Surrogate-model predictions for known or invented materials (not calculations).

When hexagonal NaCu₂O₂I (P6₂22) is calculated with ML-r2SCAN, the bulk modulus is 48.6 GPa. We ran ML-r2SCAN on rhombohedral MgPd₆Sb₂ (R-3c) and found that its bulk modulus is 131 GPa. When triclinic Sc₄V₃Cr₂O₁₈ (P1) is calculated with ML-r2SCAN+U, the bulk modulus is 146 GPa. When orthorhombic Y₂ZrN₂ (Immm) is calculated with ML-r2SCAN, the bulk modulus is 131 GPa.